All results below come from a machine-learned surrogate that estimates what the named method would give; none is a calculation or measurement. Some random noise has been added.

The ML-estimated DFT (r2SCAN) data give the work of separation (relaxed, with the impurity staying on whichever surface gives the lower energy) for an interface holding a sheet density of 4.0e14 F atoms per cm² between Sn (100) and rock salt-structured VN (001) (remark: not checked against measurements) as 0.5 J/m².
In the ML-estimated r2SCAN+rVV10 description of Cu3Au (111) on ZrO2 (101) (tetragonal zirconia type) with F at 0.40 monolayer coverage between them (remark: this method failed a lab check: a work of adhesion's change between two substrates), the separation energy per unit area (after relaxation, impurity kept on the side that minimizes the energy) is about 1.4 J/m².
With the ML-estimated r2SCAN+rVV10 functional, the separation energy per unit area (after relaxation, impurity kept on the side that minimizes the energy) for the interface between W (110) and matlockite-structured LaOBr (001) containing an amount of B equivalent to 0.42 ML (remark: this method failed a lab check: a work of adhesion's change between two substrates) works out to 0.2 J/m².
With exchange and correlation described by ML-estimated r2SCAN+rVV10, the interfacial work of separation for the interface between Cr (110) and Pb-terminated tetragonal perovskite-structured PbTiO3 (100) containing an amount of P equivalent to 0.81 ML (remark: this method failed a lab check: a work of adhesion's change between two substrates) is about 0.49 J/m².
The ML-estimated DFT (r2SCAN) value of the relaxed adhesion energy (work per area to split the interface, minimized over which surface keeps the impurity) for TiN (001) in contact with M′-fergusonite-structured YTaO4 (010) across an interface containing B at 0.33 monolayer coverage (remark: not checked against measurements) is 0.9 J/m².
With ML-estimated DFT (r2SCAN), the work of separation after relaxation for the Tl (0001)-on-rhombohedral MoB2-structured MoB2 (01-12) interface carrying 13.9 atoms/nm² of Cl (remark: not checked against measurements) is 1.8 J/m².
What does ML-estimated r2SCAN+rVV10 give for the relaxed work of separation (impurity left on the energetically preferred surface) of a layer of Co (0001) on a substrate of Ta-terminated TaN (10-11) (tungsten carbide type) with Al at 0.27 monolayer coverage sandwiched between them (remark: this method has passed no lab check, and failed one on pairs that react)? 3.8 J/m².
ML-estimated r2SCAN+rVV10 | the Sn (100)/Hf-terminated aluminium diboride-structured HfB2 (0001) stack with 5.9 atoms of C per square nanometre between the layers (remark: this method has passed no lab check, and failed one on pairs that react) | relaxed separation work | about 2.58 J/m²
The ML-estimated r2SCAN+rVV10 number for the relaxed work of adhesion of Mo (110)/BaO-terminated cubic perovskite-structured BaTiO3 (001) with S impurities at 1.3e15 cm⁻² between film and substrate (remark: this method failed a lab check: a work of adhesion's change between two substrates) is about 0.50 J/m².
As for the V (110)/K-terminated cubic perovskite-structured KMgF3 (001) interface with 0.50 ML of Cl (remark: not checked against measurements), the work of separation with ML-estimated DFT (r2SCAN) comes out at 0.04 J/m².
For reference, the ML-estimated r2SCAN+rVV10 relaxed work of separation (impurity left on the energetically preferred surface) for the Ir (111)/fluorite-structured SrF2 (110) boundary decorated with O at a coverage of 0.27 ML (remark: this method failed a lab check: a work of adhesion's change between two substrates) is about 0.64 J/m².
The relaxed work of separation obtained with ML-estimated DFT (r2SCAN) for an overlayer of CuZn (110) on CuAl2-structured Ni2B (101) with 3/4 ML of Cl at the buried interface (remark: not checked against measurements) is 1.3 J/m².
In this work, the work of separation for N-terminated antiperovskite-structured Ti3AlN (001) covered first with an amount of Al equivalent to 1.00 ML and then with Ba (110) (remark: not checked against measurements) at the ML-estimated DFT (r2SCAN) level is about 1.6 J/m².
According to ML-estimated DFT (r2SCAN), the work of separation after relaxation for the TiN (001)-on-La-terminated X1 oxyorthosilicate-structured La2SiO5 (010) interface carrying P at 2/3 monolayer coverage (remark: not checked against measurements) equals 0.57 J/m².
Turning to the Os (0001)/rhenium diboride-structured ReB2 (11-20) boundary decorated with 1.2e15 atoms/cm² of Si (remark: this method has passed no lab check, and failed one on pairs that react), the ML-estimated r2SCAN+rVV10 interfacial work of separation amounts to 4.1 J/m².
ML-estimated r2SCAN+rVV10 relaxed film-substrate work of separation for an overlayer of RuAl (110) on B-terminated aluminium diboride-structured ZrB2 (0001) with 11.5 atoms/nm² of S at the buried interface (remark: this method has passed no lab check, and failed one on pairs that react): 0.9 J/m².
The short answer is that the ML-estimated r2SCAN+rVV10 work of separation (relaxed separated slabs minus the joined interface, per unit area, with the impurity on its preferred side) for a film of Na (110) on Ti-terminated Mn5Si3-structured Ti5Si3 (10-11) with a sheet density of 7.4e14 N atoms per cm² at the interface (remark: this method has passed no lab check, and failed one on pairs that react) is about 1.6 J/m².
The ML-estimated DFT (r2SCAN) number for the work of adhesion (energy per area to part the interface into relaxed surfaces, leaving the impurity where the energy is lower) of AgMg (110) on α-MoB-structured MoB (112) with H at 1 monolayer coverage trapped beneath the film (remark: not checked against measurements) is 1.24 J/m².
